Estimates, from a fitted model

Table. ML-estimated bandgap [electron volts].
CaNaCs₂Cl₆ is 7.11
K₂PdC₁.₉₂N₀.₀₈ is 2.52
Ga₂S₀.₂Se₁.₈O₇ is 4.70
SnSr₂Se₂Te₂ is 1.11
Ta₂SrAs₂O₁₁ is 3.81
KNd₀.₉₅Pr₀.₀₅S₂ is 3.56
KInZr₂Se₆ is 1.54
Amm2 SnH₅CI₁.₀₁Br₁.₉₉N₂ is 2.01
BiTa₂PrO₈ is 3.40
FeCaSr₂O₆ is 1.06
TlAgSbSe3 is 1.15
P21/c Ca2Cd2Nd4O10 is 3.96
Mg₀.₉Ge₀.₁S is 4.08
lutetium(III) selenide (Pnma) is 2.23
S₄Tb₄Te₄Ti is 0.15
ScTi₃.₈Zr₀.₂Se₈ is 0.09